Crystal; Space group; System; Functional; Remark; Result
germanium in copper at 450 K; -; -; ML-r2SCAN meta-GGA; -; free energy of grain boundary segregation -0.4 eV
LaTe on 6H-SiC(000-1); -; -; ML-r²SCAN with HSE06 band edges; this method failed a lab check; electron injection barrier 2.4 eV
hexagonal yttrium aluminum tin oxide YAl₂Sn₃O₃; P-6m2, No. 187; -; ML-r2SCAN meta-GGA; -; predicted band gap 0.0 eV
tetragonal bismuth zinc aluminum selenide BiZnAlSe₄; P4/nnc, No. 126; -; ML-r2SCAN meta-GGA; -; ε_∞ (r2SCAN) 8
triclinic mercury palladium molybdenum telluride Hg₈Pd₃MoTe₁₂; P1, No. 1; (0 0 1) slab; ML-r²SCAN+rVV10; -; surface energy 0.3 J/m²
rhombohedral cobalt niobium telluride CoNb₄Te₄; R-3c, No. 167; Co_Nb + Nb_Co antisite pair, charge: 0; ML-r2SCAN meta-GGA; -; energy cost of swapping two nearby atoms 2.3 eV
tetragonal LaPt₂Ga₂ intermetallic; I4/mmm, No. 139; (1 0 4) slab; ML-r2SCAN meta-GGA; -; surface energy 1.1 J/m²
ML HfSe₂ supported on Mo(111); -; -; ML-r²SCAN+rVV10 with HSE06 band edges; this method failed a lab check; electron injection barrier 0.2 eV
β-Ga₁.₅In₀.₅O₃/β-Ga₂O₃ heterojunction grown on β-Al₀.₇₅In₀.₅Ga₀.₇₅O₃(010); -; -; an ML model of a dielectric-dependent hybrid + SOC; this method failed a lab check; CBO (β-Ga₂O₃ relative to β-In₀.₅Ga₁.₅O₃) 0.4 eV
amorphous bismuth-phosphorus-tellurium-selenium (22 at.% Bi, 5 at.% P, 9 at.% Te and 64 at.% Se); -; -; ML-r²SCAN+rVV10; a learned potential made the glass; formation energy -0.1 eV atom⁻¹
ML MoTe₂ supported on Bi(0001); -; -; ML-r²SCAN+rVV10 with HSE06 band edges; this method failed a lab check; electron injection barrier 0.3 eV
orthorhombic lithium orthogermanate; Cmcm, No. 63; erbium substitutional on lithium; ML-DD-RSH-CAM; "further charges may be stable; 4f levels left out"; (+/0) donor level above the valence band 6.7 eV